Machine-learning estimates, not calculations

[ML-predicted r2SCAN+rVV10] LuS(100) [Fm-3m]/RuAs2(010) [Pnnm] junction (remark: this method failed a lab check: work of separation): work of separation = 1.9 J/m²
[ML-predicted r2SCAN+rVV10] InS(100) [Pnnm]/Ge(110) [Fd-3m] junction: work of separation = 1.06 J/m²
[ML-predicted r2SCAN+rVV10] VB2(10-11) [P6/mmm]/Hf3Al3C5(0001) [P63/mmc] junction: work of separation = 2.72 J/m²
[ML-predicted r2SCAN+rVV10] Al(110) [Fm-3m]/ZrSe2(0001) [P-3m1] junction (remark: this method failed a lab check: work of separation): work of separation = 0.68 J/m²
[ML-predicted r2SCAN+rVV10] Sn-terminated CaSnO3(010) covered by CuPd(110) (remark: this method failed a lab check: a work of adhesion's change between two substrates): work of separation = 1.74 J/m²
[ML-predicted r2SCAN+rVV10] Ta(110) [Im-3m]/Zr5Te6(10-10) [P-3m1] junction: work of separation = 2.72 J/m²
[ML-predicted r2SCAN+rVV10] TiRe(111) [Pm-3m]/HoRh(110) [Pm-3m] junction: work of separation = 3.65 J/m²
[ML-predicted r2SCAN+rVV10] BaF2(110) [Fm-3m]/InN(11-20) [P63mc] junction: work of separation = 0.76 J/m²
[ML-predicted r2SCAN+rVV10] MoO2(100) [P21/c]/La(0001) [P63/mmc] junction: work of separation = 2.63 J/m²
[ML-predicted r2SCAN+rVV10] R-3c Ga2O3(01-12) on Fm-3m CdF2(110): work of separation = 1.33 J/m²
[ML-predicted r2SCAN+rVV10] LiTl(110) [Pm-3m]/ZnSb2O6(101) [P42/mnm] junction (remark: this method failed a lab check: work of separation): work of separation = 2.17 J/m²
[ML-predicted r2SCAN+rVV10] HfC(100) [Fm-3m]/SiO2(100) [P41212] junction (remark: this method failed a lab check: work of separation): work of separation = 2.11 J/m²